Estimated by a model fitted to DFT

| crystal | method | remark | work of separation [J/m2] |
|---|---|---|---|
| TiAl(101) on top of Nb3Si2(100) | ML-predicted r2SCAN+rVV10 | - | 3.6 |
| Mo2GaC(0001) on top of Y4C5(100) | ML-predicted r2SCAN+rVV10 | - | 2.4 |
| Im-3m Cs(100) on Fm-3m NdSb(100) | ML-predicted r2SCAN+rVV10 | - | 0.4 |
| Ti(0001)/TaN-terminated TaN(11−21) (ε-TaN structure) | ML-predicted r2SCAN+rVV10 | this method has passed no lab check, and failed one on pairs that react | 4.3 |
| Y2BiO2(001) on top of Bi2Al4O9(100) | ML-predicted r2SCAN+rVV10 | this method failed a lab check: work of separation | 1.7 |
| Cu(100) on top of La2O2Se(01-11) | ML-predicted r2SCAN+rVV10 | this method failed a lab check: work of separation | 1.1 |
| Hf(0001) on top of NbIr3(111) | ML-predicted r2SCAN+rVV10 | - | 5.4 |
| Mo(110)/LaInO3(100) (orthorhombic perovskite type) | ML-predicted r2SCAN+rVV10 | this method failed a lab check: a work of adhesion's change between two substrates | 2.5 |
| Pnma Ni3B(010) on P63/mmc MoS2(0001) | ML-predicted r2SCAN+rVV10 | this method failed a lab check: work of separation | 1.8 |
| Fddd TiSi2(001) on Pm-3m ThRh3(100) | ML-predicted r2SCAN+rVV10 | - | 5.3 |
| TaAs2(20-1) on top of Na3AgO2(011) | ML-predicted r2SCAN+rVV10 | this method failed a lab check: work of separation | 1.3 |
| Fm-3m TaC(100) on Pbcn V2C(111) | ML-predicted r2SCAN+rVV10 | - | 3.4 |
| TiW(100) [bcc (100)] on top of Co2FeAl(100) | ML-predicted r2SCAN+rVV10 | - | 4.7 |
| TmAu(110) on top of InTaO4(010) | ML-predicted r2SCAN+rVV10 | this method failed a lab check: work of separation | 2.4 |
| HfSi(110) on top of LaZn(110) | ML-predicted r2SCAN+rVV10 | - | 2.4 |
| LaCd(110) on top of YSe(100) | ML-predicted r2SCAN+rVV10 | - | 1.1 |
| Ti9Se2(100) on top of YZn(110) | ML-predicted r2SCAN+rVV10 | - | 2.8 |
| Fm-3m Cu(110) on I4/mmm NbPd3(112) | ML-predicted r2SCAN+rVV10 | - | 3.5 |
| GaAs(110) on top of cubic PbTiO3(110) | ML-predicted r2SCAN+rVV10 | - | 1.4 |
| LuRh2(110) on top of Rb2PtC2(10-10) | ML-predicted r2SCAN+rVV10 | this method failed a lab check: work of separation | 0.8 |
| PaAs(100) on top of BaCu2O2(001) | ML-predicted r2SCAN+rVV10 | this method failed a lab check: work of separation | 2.3 |
| PdCu3(110) on top of TiB2(0001) | ML-predicted r2SCAN+rVV10 | - | 4.8 |
| Ga(001) on top of Pt(111) | ML-predicted r2SCAN+rVV10 | - | 3.7 |
| CuPd(110)/TaN-terminated TaN(11−21) (ε-TaN structure) | ML-predicted r2SCAN+rVV10 | this method has passed no lab check, and failed one on pairs that react | 3.1 |